Learned estimates of DFT results for known or invented materials (not simulated directly).

[ML-r2SCAN meta-GGA] CaO8Zn7 (P3m1): shear elastic modulus = 32.7 GPa